Estimates for ideal, clean interfaces

## Cu$_{2}$SiSe$_{3}$(010) [Cc] with an YSe(100) [Fm$\bar{3}$m] overlayer
estimated r2SCAN+rVV10 results
remark: this method failed a lab check: work of separation
work of separation (WoS): 1.3 J/m^2

## Ir$_{2}$Si(010) [Pnma] with a Cu(110) [Fm$\bar{3}$m] overlayer
estimated r2SCAN+rVV10 results
work of separation (WoS): 3.62 J/m^2

## Pm-3m MgAg(110) on Pnma Fe3C(110)
estimated r2SCAN+rVV10 results
work of separation (WoS): 2.31 J/m^2

## Ta$_{2}$C(0001) [P$\bar{3}$m1] with a Nb$_{3}$Ge(100) [Pm$\bar{3}$n] overlayer
estimated r2SCAN+rVV10 results
work of separation (WoS): 4.9 J/m^2

## KNdTe$_{2}$(10$\bar{1}$4) [R$\bar{3}$m] with a NaCl(110) [Fm$\bar{3}$m] overlayer
estimated r2SCAN+rVV10 results
work of separation (WoS): 0.37 J/m^2

## RbTbS$_{2}$(10$\bar{1}$4) [R$\bar{3}$m] with an AuZn(110) [Pm$\bar{3}$m] overlayer
estimated r2SCAN+rVV10 results
remark: this method failed a lab check: work of separation
work of separation (WoS): 0.81 J/m^2

## RuGe(110) [P2$_{1}$3] with a SrTl(110) [Pm$\bar{3}$m] overlayer
estimated r2SCAN+rVV10 results
remark: this method failed a lab check: work of separation
work of separation (WoS): 1.98 J/m^2

## Pt(001) on a Ti-terminated Ti$_{2}$SnC(0001) substrate
estimated r2SCAN+rVV10 results
remark: this method has passed no lab check, and failed one on pairs that react
interfacial cleavage energy: 6.58 J/m^2

## CdS(11$\bar{2}$0) [P6$_{3}$mc] with a CdTe(110) [F$\bar{4}$3m] overlayer
estimated r2SCAN+rVV10 results
work of separation (WoS): 0.24 J/m^2

## Cu$_{3}$VSe$_{4}$(100) [P$\bar{4}$3m] with a ZnSb(100) [Pbca] overlayer
estimated r2SCAN+rVV10 results
work of separation (WoS): 0.56 J/m^2

## AlGaN$_{2}$(100) [Pmc2$_{1}$] [wurtzite (11-20)] with a Re(10$\bar{1}$1) [P6$_{3}$/mmc] overlayer
estimated r2SCAN+rVV10 results
remark: this method failed a lab check: work of separation
work of separation (WoS): 3.08 J/m^2

## Ge(100) [Fd$\bar{3}$m] with a ZrRh$_{3}$(110) [Pm$\bar{3}$m] overlayer
estimated r2SCAN+rVV10 results
remark: this method failed a lab check: work of separation
work of separation (WoS): 3.61 J/m^2

## Sr$_{4}$As$_{2}$O(001) [I4/mmm] with a GdVO$_{4}$(110) [I4$_{1}$/amd] overlayer
estimated r2SCAN+rVV10 results
work of separation (WoS): 0.78 J/m^2

## Hf$_{3}$Si$_{2}$(111) [P4/mbm] with a TaNi$_{2}$(110) [I4/mmm] overlayer
estimated r2SCAN+rVV10 results
work of separation (WoS): 4.03 J/m^2

## VTc(100) [Pm$\bar{3}$m] with a Ni$_{3}$P(100) [I$\bar{4}$] overlayer
estimated r2SCAN+rVV10 results
work of separation (WoS): 5.31 J/m^2

## ScTe(10$\bar{1}$0) [P6$_{3}$/mmc] with a Ru$_{2}$Si(100) [Pnma] overlayer
estimated r2SCAN+rVV10 results
work of separation (WoS): 2.18 J/m^2